# Values estimated by a neural network for materials that may not exist (not calculations)

Within ML-r2SCAN+D3, non-crystalline As19Ga11Sb26Si12Te32 (remark: a learned potential made the glass) is found to have a per-atom formation energy of 0.0 eV/atom.
non-crystalline MgO-SiO2-Ta2O5-Al2O3 (39.1 mol% SiO2, 8 mol% Ta2O5 and 6.9 mol% Al2O3, balance MgO) was studied in ML-r²SCAN (remark: a learned potential made the glass), where its per-atom formation energy equals -3.0 eV/atom.
Within ML-r²SCAN, amorphous Si63Ta30Y7 oxynitride with 37% N (remark: a learned potential made the glass) is found to have a per-atom formation energy of -2.2 eV/atom.
Within ML-r²SCAN, non-crystalline SiO2-La2O3-Y2O3 (23.6 mol% La2O3 and 19.3 mol% Y2O3, balance SiO2) (remark: a learned potential made the glass) is found to have a per-atom formation energy of -3.5 eV/atom.
Within ML-r2SCAN+D3, non-crystalline As51S49 (remark: a learned potential made the glass) is found to have a per-atom formation energy of 0.0 eV/atom.
Within ML-r2SCAN+D3, non-crystalline Ga4Ge6S31Se59 (remark: a learned potential made the glass) is found to have a per-atom formation energy of 0.0 eV/atom.
non-crystalline Al2O3-Y2O3-SiO2 (30.5 mol% SiO2 and 24.6 mol% Y2O3, balance Al2O3) was studied in ML-r²SCAN (remark: a learned potential made the glass), where its per-atom formation energy equals -3.3 eV/atom.
amorphous Y62Si38 oxynitride with 36% N was studied in ML-r²SCAN (remark: a learned potential made the glass), where its per-atom formation energy equals -2.7 eV/atom.
non-crystalline As4Ga18Ge41S37 was studied in ML-r2SCAN+D3 (remark: a learned potential made the glass), where its per-atom formation energy equals -0.2 eV/atom.
Within ML-r2SCAN+D3, non-crystalline S47Sb25Se6Si22 (remark: a learned potential made the glass) is found to have a per-atom formation energy of -0.4 eV/atom.
Within ML-r2SCAN+D3, non-crystalline As25S31Sb13Se8Te23 (remark: a learned potential made the glass) is found to have a per-atom formation energy of 0.0 eV/atom.
Within ML-r²SCAN, non-crystalline Si0.88Al0.12OxNy (N/(N+O) = 0.29) (remark: a learned potential made the glass) is found to have a per-atom formation energy of -2.3 eV/atom.
Within ML-r²SCAN, non-crystalline SiO2-La2O3-Ta2O5 (28.9 mol% La2O3 and 2.6 mol% Ta2O5, balance SiO2) (remark: a learned potential made the glass) is found to have a per-atom formation energy of -3.3 eV/atom.
Within ML-r²SCAN, amorphous Sr68Si25Y7 oxide (remark: a learned potential made the glass) is found to have a per-atom formation energy of -3.2 eV/atom.
non-crystalline Si0.88Y0.12OxNy (N/(N+O) = 0.37) was studied in ML-r²SCAN (remark: a learned potential made the glass), where its per-atom formation energy equals -2.2 eV/atom.
Within ML-r²SCAN, non-crystalline Al0.55Si0.45OxNy (N/(N+O) = 0.18) (remark: a learned potential made the glass) is found to have a per-atom formation energy of -2.6 eV/atom.